Estimated by a model fitted to DFT

Formula	System	Theory	Remark	(+1/0) CTL above the VBM [eV]
sapphire (aluminum(III) oxide)	pair made of gallium at the aluminum position and a vanadium interstitial defect	surrogate HSE06 hybrid DFT	shallow levels aren't counted	5.8